formula & space group & functional & lowest plasmon energy [eV] \\
\hline
YNiIn5 & P4/mmm & ML-r2SCAN & 12 \\
Au2CuMg & #225 & ML-r2SCAN & 11 \\
Cu2PdZn3 & R-3m & ML-r2SCAN & 12 \\
Y8Zr & P4/mmm & ML-r2SCAN & 12 \\
IrPd2Co & #123 & ML-r2SCAN & 19 \\
Ga4Ni5Sr2 & #69 & ML-r2SCAN & 13 \\
Hf2Y3Si5 & Ibam & ML-r2SCAN & 16 \\
La2W5Ga4 & Fmmm & ML-r2SCAN & 16 \\
Ga2TaGe2 & #99 & ML-r2SCAN & 17 \\
BiCaNi2 & #62 & ML-r2SCAN & 13 \\
AuCuLa2 & #26 & ML-r2SCAN & 11 \\
IrNi2Hf3 & #65 & ML-r2SCAN & 15 \\
Ru10Dy2Yb3Ba15O45 & #194 & ML-r2SCAN & 4 \\
In3Ir2RhY3 & #189 & ML-r2SCAN & 13 \\
Y3Ga4Mg4 & P-31c & ML-r2SCAN & 13 \\
Rh9VSc2 & #123 & ML-r2SCAN & 10 \\